Machine-learning estimates, not calculations

When interstitially diffusing He in fluorite-type CoSi2 is calculated with ML-estimated r2SCAN, the kinetic barrier to long-range diffusion is 0.32 eV.
We ran estimated r2SCAN on Sn interstitial, q = 0 in YOF (R-3m) (rhombohedral) and found that its migration barrier is 1.47 eV.
We ran ML-r2SCAN on Nb_C with a neighbouring V_C in the -2 charge state in SiC (4H) and found that its long-range migration barrier is 4.36 eV.
We ran surrogate r2SCAN on Pt migration by the interstitial mechanism in ZrO2 (P21/c) (monoclinic, charge +4) and found that its activation energy for migration is 3.48 eV.
When the Sb_Zn-V_Zn pair [+1] in ZnSe (zinc-blende) is calculated with estimated HSE06, the migration barrier is 1.89 eV.
When N_int [+1] in In2O3 (bixbyite) is calculated with surrogate r2SCAN, the migration enthalpy is 1.75 eV.
When As migration by the interstitial mechanism in Y2O3 (Ia-3) (bixbyite, charge +1) is calculated with ML-estimated r2SCAN, the migration barrier is 1.06 eV.
When I in interstitial configuration, q = -1 in CaF2 (Fm-3m) (fluorite-type) is calculated with ML-estimated r2SCAN, the diffusion barrier is 1 eV.
When Ga_Ag–V_Ag pair in Ag (fcc) is calculated with surrogate r2SCAN, the migration barrier is 0.56 eV.
When Ca_Sc–V_Sc pair in the -4 charge state in Sc2O3 (bixbyite) is calculated with estimated r2SCAN, the migration enthalpy is 2.52 eV.
We ran surrogate r2SCAN on Br_int, q = -1 in SnO2 (rutile) and found that its migration barrier is 0.3 eV.
We ran ML-predicted r2SCAN on Fe(i) in the +1 charge state in GeO2 (α-quartz) and found that its migration barrier is 0.21 eV.
We ran ML-predicted HSE06 on mobile interstitial La carrying total charge +3 in Cu2O (Pn-3m) (cuprite) and found that its kinetic barrier to long-range diffusion is 0.84 eV.
When migration of interstitial Pd in ZnO (P63mc) (wurtzite, charge +3) is calculated with ML-r2SCAN, the energy barrier for diffusion (excluding formation) is 0.96 eV.
When the +2 state of Zr on interstitial sites in BAs (F-43m) (zinc-blende) is calculated with ML-HSE06, the migration barrier is 2.69 eV.
We ran estimated r2SCAN on migration of interstitial F in Au (Fm-3m) (fcc) and found that its long-range migration barrier is 0.35 eV.